{"formula": "K2AcF5", "sg": "Cmcm, No. 63", "case": "Ba-for-K substitution", "xc": "an ML model of the study of a defect (r²SCAN, against HSE06's band edges, with one trapped carrier's self-interaction removed)", "remark": "further charges may be stable", "defect's formation energy in mid-gap, under the growth that favours it [eV]": -2.3}
{"formula": "Y6RhBi2", "sg": "P-62m, No. 189", "xc": "ML-r²SCAN+rVV10", "formation energy [eV per atom]": -0.8}
{"formula": "FeSi-type PdGa(110)/NaCl-type NdN(100) interface", "xc": "ML-r²SCAN+rVV10 with HSE06 band edges", "remark": "this method failed a lab check; 4f levels left out", "electron barrier [eV]": -0.3}
{"formula": "amorphous Ge21As19Se60", "xc": "ML-r²SCAN+rVV10", "remark": "a learned potential made the glass", "density [g/cm³]": 4.2}
{"formula": "S-Te-Ge-Se glass (22 at.% Te, 10 at.% Ge and 4 at.% Se, balance S)", "xc": "ML-r²SCAN with HSE06's shift", "remark": "a learned potential made the glass; this method failed a lab check", "estimated Tauc gap [eV]": 1.3}
{"formula": "RaSr3O4", "sg": "P-62c", "case": "(10-10) surface", "xc": "ML-r²SCAN+rVV10", "surface energy [J/m²]": 0.9}
{"formula": "Rb6Np3Ta2NbO18", "sg": "P-1, No. 2", "xc": "ML-DFT-r2SCAN", "hole mass [m_e]": 14}
{"formula": "PoTeSe", "sg": "P213", "case": "(110) surface, from the bulk band edges", "xc": "ML-DFT-HSE06", "ionization potential [eV]": 5.3}
{"formula": "ZnGa2TeS3", "sg": "P1, No. 1", "case": "T/K = 300", "xc": "ML-r²SCAN+rVV10", "isotopically pure lattice thermal conductivity [W/(m K)]": 10}
{"formula": "amorphous Si82W18 oxide", "xc": "ML-DFT-r2SCAN", "remark": "a learned potential made the glass", "static dielectric constant": 4.6}
{"formula": "Ag3In3SnS8", "sg": "R-3m, No. 166", "case": "temperature: 300", "xc": "ML-DFT-r2SCAN", "mean lattice thermal conductivity with one isotope of each element at 300 K by the Boltzmann equation in r2SCAN [W/(m K)]": 1.1}
{"formula": "(110)-oriented Ta2FeOs surface", "sg": "Fm-3m, No. 225", "xc": "ML-DFT-r2SCAN", "adsorption energy of O by r2SCAN [eV]": -2.5}
{"formula": "AmO(PO3)", "sg": "Aem2", "xc": "ML-r²SCAN+rVV10", "mean electron effective mass [electron masses]": 18}
{"formula": "Ba3Sn3RuPt2", "sg": "C2/m, No. 12", "xc": "ML-DFT-r2SCAN", "plasma frequency [eV]": 2.5}
{"formula": "zinc tin phosphide", "sg": "I-42d, No. 122", "xc": "ML-r²SCAN, quasi-harmonic to first order", "mean linear thermal expansion at 300 K by r2SCAN [10⁻⁶/K]": 6}
{"formula": "Li2AgAl", "sg": "F-43m", "case": "(100) surface", "xc": "ML-DFT-r2SCAN", "surface energy [J/m²]": 1.0}
{"formula": "(010)-oriented Pd3PtBi4 surface", "sg": "Cm, No. 8", "xc": "ML-DFT-r2SCAN", "work function [eV]": 4.3}
{"formula": "Hg0.4375Mg0.5625Se/In0.8125Ga0.1875As0.375P0.625 on In0.125Ga0.875As(001)", "xc": "ML-HSE06 + SOC", "remark": "this method failed a lab check", "electron barrier from the first layer into the second [eV]": 0.2}
{"formula": "Mn2La2O7", "sg": "Fd-3m, No. 227", "case": "vacancy-mediated O self-diffusion, ion charge: -2, path: the easiest", "xc": "ML-r²SCAN+U on a learned potential's paths", "migration barrier [eV]": 0.8}
{"formula": "S-Sb-Ge-Se glass (35 at.% Sb, 21 at.% Ge and 6 at.% Se, balance S)", "xc": "ML-r²SCAN+rVV10", "remark": "a learned potential made the glass", "density [g/cm³]": 4.5}
{"formula": "SiO2/HfO2 (amorphous, oxide dipole layer with Ta/C = 75/25)", "xc": "ML-DFT-r2SCAN", "remark": "a learned potential made the glass; this method failed a lab check; the HfO2 is largely crystalline", "threshold shift [V]": -0.32}
{"formula": "junction between SrZr0.25Sn0.75O3 and BaZrO3 (substrate: SrHfO3(001))", "xc": "an ML model of a dielectric-dependent hybrid + SOC", "remark": "this method failed a lab check", "electron barrier from the first layer into the second [eV]": 0.3}
{"formula": "Ta2W2As", "sg": "P4/nmm", "case": "(111) surface", "xc": "ML-RPBE", "adsorption energy of Cl by RPBE [eV]": -1.9}
{"formula": "Ga42.3O46.2N11.5 glass", "xc": "ML-DFT-HSE06", "remark": "a learned potential made the glass", "estimated gap with tail states [eV]": 3.3}
{"formula": "bilayer NiTeS4", "xc": "ML-r²SCAN+rVV10", "remark": "this method failed a lab check", "work of separation [J/m²]": 0.32}
{"formula": "β-Co(110)/orthorhombic LaYO3(100) interface", "xc": "ML-r²SCAN+rVV10 with HSE06 band edges", "remark": "this method failed a lab check", "electron barrier [eV]": 2.7}
{"formula": "BaCaPF", "sg": "P4/nmm", "case": "(101) surface", "xc": "ML-r²SCAN+rVV10", "surface energy [J/m²]": 0.7}
{"formula": "(130)-oriented Mn2Si(As2O7)2 surface", "sg": "C2/c, No. 15", "case": "from the bulk band edges", "xc": "ML-r²SCAN+U", "ionization potential [eV]": 7.1}
{"formula": "CrAlSi", "sg": "Fdd2", "case": "(010) surface", "xc": "ML-r²SCAN+D4", "work function [eV]": 4.3}
{"formula": "Ga(010) on Mo-ended SrMoO3(001) (cubic perovskite structure)", "xc": "ML-r²SCAN+rVV10", "remark": "this method failed a lab check", "work of separation [J/m²]": 1.5}
{"formula": "ScGaAl", "sg": "Pnma, No. 62", "xc": "ML-DFT-r2SCAN", "shear modulus [GPa]": 58}
{"formula": "BaZnSnS4", "sg": "Ama2, No. 40", "xc": "ML-DFT-HSE06", "estimated band gap [eV]": 3.4}